Machine-learning estimates, not calculations

estimated r²SCAN+rVV10 predicts that the PdSi(011)/SrMg$_{2}$N$_{2}$(10$\bar{1}$1) interface (remark: this method failed a lab check: work of separation) has an ideal work of separation (W$_{sep}$) of 1.95 J/m2.
estimated r²SCAN+rVV10 gives the CoSi(100)/Pd$_{2}$Ge(10$\bar{1}$0) interface an ideal work of separation (W$_{sep}$) of 3.06 J/m2.
estimated r²SCAN+rVV10 gives the Ni$_{3}$S$_{2}$(10$\bar{1}$1)/AgInO$_{2}$(01$\bar{1}$2) interface (remark: this method failed a lab check: work of separation) an ideal work of separation (W$_{sep}$) of 0.95 J/m2.
estimated r²SCAN+rVV10 gives the VN(100)/Pt(111) interface an ideal work of separation (W$_{sep}$) of 2.74 J/m2.
estimated r²SCAN+rVV10 predicts that the Mg(0001)/Pd$_{2}$Ge(10$\bar{1}$0) interface has an ideal work of separation (W$_{sep}$) of 2.37 J/m2.
estimated r²SCAN+rVV10 predicts that P63/mmc Ti2InN(0001) on C2/c GdNbO4(110) (remark: this method failed a lab check: work of separation) has an ideal work of separation (W$_{sep}$) of 2.23 J/m2.
estimated r²SCAN+rVV10 predicts that the Mo$_{3}$Si(111)/Sr$_{4}$As$_{2}$O(001) interface (remark: this method failed a lab check: work of separation) has an ideal work of separation (W$_{sep}$) of 1.6 J/m2.
estimated r²SCAN+rVV10 gives the Co$_{2}$FeAl(100)/PaOBr$_{3}$(10$\bar{1}$) interface (remark: this method failed a lab check: work of separation) an ideal work of separation (W$_{sep}$) of 0.9 J/m2.
estimated r²SCAN+rVV10 predicts that the Fe(110)/YH$_{2}$(111) interface has an ideal work of separation (W$_{sep}$) of 2.49 J/m2.
estimated r²SCAN+rVV10 gives the CuBr(111)A/rhombohedral Al$_{2}$O$_{3}$(0001) interface an ideal work of separation (W$_{sep}$) of 0.77 J/m2.
estimated r²SCAN+rVV10 predicts that the Ba$_{3}$In$_{2}$O$_{6}$(001)/CuGaS$_{2}$(110) interface has an ideal work of separation (W$_{sep}$) of 0.54 J/m2.
estimated r²SCAN+rVV10 gives Fm-3m Pd(100) on P4/mbm Nb3Si2(100) an ideal work of separation (W$_{sep}$) of 4.75 J/m2.
estimated r²SCAN+rVV10 gives the RuO$_{2}$(110)/ZrTe(11$\bar{2}$0) interface an ideal work of separation (W$_{sep}$) of 3.71 J/m2.
estimated r²SCAN+rVV10 predicts that P63/mmc Tc(10-10) on Pm-3m MgPd(111) has an ideal work of separation (W$_{sep}$) of 3.31 J/m2.
estimated r²SCAN+rVV10 predicts that Pa-3 PdSb2(110) on P42/mnm TiO2(110) (remark: this method failed a lab check: work of separation) has an ideal work of separation (W$_{sep}$) of 0.64 J/m2.
estimated r²SCAN+rVV10 predicts that the Hf$_{5}$Al$_{3}$N(10$\bar{1}$0)/BiInO$_{3}$(100) interface (remark: this method failed a lab check: work of separation) has an ideal work of separation (W$_{sep}$) of 3.28 J/m2.